Machine-learning estimates, not calculations

Crystal & Space group & Case & Method & Remark & Result \\
\hline
InGaZnO4 & P2/m & substitutional manganese on the indium sublattice next to an extra, interstitial sodium atom, an ordered alloy & ML-HSE06 & shallow levels aren't counted & (+2/+1) level measured from the valence band maximum 0.51 eV \\
silicon & - & nearest-neighbor pair of S substituting for Si and Pd at a Si site & estimated HSE06 & shallow levels aren't counted & +1/0 level relative to the VBM 0.67 eV \\
α-quartz SiO2 & - & single Hf atom replacing Si directly beside substitutional Si on the O site & ML-HSE06 & shallow levels aren't counted & +1/0 level, VBM-referenced 3.52 eV \\
4H-SiC & - & Al_Si-Pt_C pair & surrogate HSE06 & shallow levels aren't counted & location of ε(0/-1) above the valence band edge 2.13 eV \\
HfO2 & Pca21 & interstitial Na atom as a nearest neighbour of an extra Mn atom between lattice sites & surrogate HSE06 & shallow levels aren't counted & transition level for +2/+1 relative to the VBM 3.52 eV \\
rutile SnO2 & - & first-neighbour pair formed by Cl on the O sublattice and S substituting for O & estimated HSE06 & shallow levels aren't counted & transition level for +5/+3 relative to the VBM 0.57 eV \\
β-Ga2O3 & - & Lu on Ga's site next to interstitial N & ML-estimated HSE06 & shallow levels aren't counted & +1/0 level, VBM-referenced 2.25 eV \\
C & Fd-3m & Na on the C sublattice adjacent to As at a site normally held by C & ML-estimated HSE06 & shallow levels aren't counted & (-1/-2) level measured from the valence band maximum 3.9 eV \\
wurtzite AlN & - & Sn_Al-W_Al pair & surrogate HSE06 & shallow levels aren't counted & 0/-1 charge-state transition energy above the VBM 4.4 eV \\
rhombohedral LaAlO3 & R-3c & La vacancy as a nearest neighbour of substitutional Be on the Al site & estimated HSE06 & shallow levels aren't counted & 0/-1 charge-state transition energy above the VBM 0.61 eV \\
m-ZrO2 & - & niobium replacing a zirconium atom next to a K_i interstitial & ML-estimated HSE06 & shallow levels aren't counted & position of the +2/+1 level above the VBM 3.59 eV \\
orthorhombic Si2N2O & - & Ga_Si-Ta_Si complex & estimated HSE06 & shallow levels aren't counted & -1/-2 charge-state transition energy above the VBM 5.42 eV \\
bixbyite In2O3 & - & C_In-S_O pair & ML-HSE06 & shallow levels aren't counted & location of ε(+3/+1) above the valence band edge 1.49 eV \\
α-Al2O3 & - & nearest-neighbor pair of a Co atom at an interstitial site and Zr on the Al site & ML-HSE06 & shallow levels aren't counted & thermodynamic charge transition level (-1/-2) from the valence band 7.71 eV \\
wurtzite BeO & - & nearest-neighbour configuration of Si occupying one Be site and one Si atom in place of a host Be atom & surrogate HSE06 & shallow levels aren't counted & transition level above valence band (+2/0) 6.2 eV \\
cubic Y2O3 & Ia-3 & substitutional Ba on the Y sublattice paired with Li substituting for Y & ML-predicted HSE06 & shallow levels aren't counted & ε(-1/-2) above the valence band maximum 1.75 eV \\